Estimates, from a fitted model

# ML-estimated lattice thermal conductivity κ_L [W m⁻¹ K⁻¹]; ML-estimated melting temperature [kelvins]; ML-estimated mean atomic volume [Å³]
CdGaSbO, 2.54 1100 21.1
Ca(BeSb)2 (#164), 7.5 1500 21.8
Tl4Se3, 0.53 660 29.2
silver diboride, 15.4 1500 10.02
AsLuSe4, 1.29 1100 25.7
Ca3.62Sm0.38Bi3, 1.02 1600 31.9
Ca0.98Fe3.94Sb12.08Os0.06, 1.59 1100 22.4
AlAgAu2, 1.77 1100 16.17
Gd4Mn11Se20, 1.56 1400 21.9
ReSeO, 20.8 1700 15.30
Li3B3S10, 2.78 660 18.41
Cu0.007Ag0.003Bi2Te2Se, 0.89 880 32.3
Ag0.0099Li0.0001Bi2S3, 1.02 1000 25.2
Ca0.9212Er0.0588Rh4Sb12.08, 1.83 1300 23.8
Ir0.4Nb0.4CoSb, 3.39 1500 17.09
ZrIn10CoSb7, 1.24 830 26.2
Nb0.85Ni0.8SbPd0.2, 3.45 1500 18.36
RbSnTb, 1.33 1400 37.4
magnesium germanium arsenide, 9.6 1100 24.3
Sc6Be3Tl3PS16, 1.48 1400 21.0
Ca2Sr4GeCdP6, 1.33 1500 25.4
Ho2SnPt2, 3.41 1900 21.3
As6IrRu, 8.5 1500 18.48
Ba3B2S6, 0.63 1300 25.5